{"compound": "La₆TaO₁₂", "space_group": "R3̄", "method": "ML-r²SCAN", "remark": "without LO-TO splitting", "top zone-centre optical mode [1/cm]": 661}
{"compound": "non-crystalline Co₀.₅₇Al₀.₁₄Ta₀.₀₈B₀.₂₁", "method": "ML-r²SCAN", "remark": "a learned potential made the glass; the modulus is about 15% above a fully relaxed glass's", "tensile modulus [GPa]": 188}